Estimated by a model fitted to DFT

[estimated HSE06] alpha-Al2O3, La_Al-Sn_Al pair: binding energy (positive if they attract) (La_Al(+2) + Sn_Al(+1) → La_Al–Sn_Al(+3)) = -0.4 eV
[ML-estimated HSE06] zinc-blende GaAs in F-43m, Li on Ga's site next to Ti on Ga's site: binding energy of the complex formed via Li_Ga(-2) + Ti_Ga(0) → Li_Ga–Ti_Ga(-2) = 0.1 eV